Approximate values: calculated results with some random noise added.

System: a defect pair of a substitutional P impurity at the Ge site and a substitutional N impurity at the O site (P_Ge–N_O) in hexagonal germanium oxide; functional: approximate r²SCAN; lowest energy found relative to the nearest pair (charge 0, 3.63 Å apart): about 0.92 eV.
Entry for a defect pair of a substitutional Ge impurity at the Al site and a substitutional F impurity at the O site (Ge_Al–F_O) in α-aluminium oxide: approximate r²SCAN lowest energy found relative to the nearest pair (charge +2, 3.56 Å apart) = -0.39 eV.
Approximate r²SCAN predicts the lowest energy found relative to the nearest pair (charge -2, 4.42 Å apart) for a defect pair of a substitutional N impurity at the O site and a substitutional La impurity at the Hf site (N_O–La_Hf) in o-hafnium dioxide (Pca21) to be about 0.06 eV.
Property: lowest energy found relative to the nearest pair (charge 0, 4.19 Å apart); system: a defect pair of a substitutional N impurity at the O site and a substitutional F impurity at the O site (N_O–F_O) in hafnon (hafnium orthosilicate); approximate r²SCAN value: 0.2 eV.
In the case of a defect pair of an O-site vacancy and a substitutional N impurity at the O site (V_O–N_O) in monoclinic hafnium dioxide (P21/c), the lowest energy found relative to the nearest pair (charge +1, 4.61 Å apart) from approximate r²SCAN is 0.61 eV.
